To the reader: each result here is what a machine-learned model estimates the named functional would give, not a calculation or measurement. Some random noise has been added.

According to ML-estimated r²SCAN, the work of separation (relaxed, with the impurity staying on whichever surface gives the lower energy) for the NiAl (110)/Al-terminated 211 MAX-structured Ti<sub>2</sub>AlC (0001) junction incorporating H at a coverage of 0.19 ML (remark: not checked against measurements) equals 2.2 J m⁻².
We consider an Y$_\text{Ti}$-Fe$_\text{Ti}$ pair in tetragonal SrTiO$_{3}$, for which the ML-estimated HSE06 binding energy of the complex for neutral pair from neutral constituents (> 0 is attractive) is 0.1 eV.
ML-estimated r²SCAN | the Be-on-Si substitution at the interface of Pb on Si (111) (remark: an idealized interface) | segregation energy per atom (most stable interface position minus a position inside the semiconductor) | -0.5 eV
With ML-estimated HSE06, the binding energy Eb for neutral defects (isolated defects minus complex) for the Bi_N-B_i complex in AlN is 0.73 eV.
At the ML-estimated HSE06 level, the neutral-interstitial binding energy for an extra Zn atom between lattice sites bound to the BiV cluster in Ge is 3.8 eV.
The entry for B at a site normally held by Si at an interface site in the Ti<sub>3</sub>Ga/Si (111) stack (remark: an idealized interface) records the ML-estimated r²SCAN segregation energy as -0.9 eV.
